1. Ca2Rh12Sn7 (P-6): ML-r²SCAN E_form -0.47 eV/atom